Estimates, from a fitted model

Columns: ML-estimated band gap [eV]; ML-estimated hardness [GPa]; ML-estimated formation energy [eV/atom]
K2CoGe3Se8: 1.8 1.74 -0.64
GaP0.76Sb0.24: 1.8 7.7 -0.42
Li2CaSiS4: 4.3 2.82 -1.6
Sr2As2S5: 2.3 1.27 -1.2
Lu0.1Ho0.9VO4: 3.8 7.0 -3.2
K2PdS2: 1.7 1.72 -1.1
Ba0.92Ca0.08La2Te5O14: 3.9 3.79 -2.0
Ca2MgN2: 2.4 6.2 -0.9